Surrogate-model predictions

When I4/mmm TiH2(112) on P63/mcm Hf5Ge3(10-10) is calculated with ML-r²SCAN+rVV10, the interfacial work of separation is 3.57 J/m^2. When L10 MnPt (110) on monoclinic ZnWO4 (110) is calculated with ML-r²SCAN+rVV10 (remark: this method failed a lab check: work of separation), the interfacial work of separation is 1.55 J/m^2. We ran ML-r²SCAN+rVV10 on cubic TiRu (100) on marcasite-type NiSb2 (101) and found that its interfacial work of separation is 2.83 J/m^2. When hexagonal HfB2 (10-11) on cubic ZrN (100) is calculated with ML-r²SCAN+rVV10, the interfacial work of separation is 2.36 J/m^2. We ran ML-r²SCAN+rVV10 on hexagonal Ta2GaC (0001) on rhombohedral Sb (0001) and found that its interfacial work of separation is 1.92 J/m^2. We ran ML-r²SCAN+rVV10 on monoclinic ZrTe3 (001) on cubic YP (100) and found that its interfacial work of separation is 0.7 J/m^2. When Pm-3m BaSnO3(100) on Pnma PbCl2(100) is calculated with ML-r²SCAN+rVV10, the interfacial work of separation is 0.59 J/m^2. When C40 TaGe2 (0001) on orthorhombic PtSi (101) is calculated with ML-r²SCAN+rVV10, the interfacial work of separation is 2.81 J/m^2.